monolayer PtTe₂ in contact with ZrSiS by ML-r²SCAN+rVV10 with HSE06 band edges (remark: this method failed a lab check) => electron barrier 0.8 eV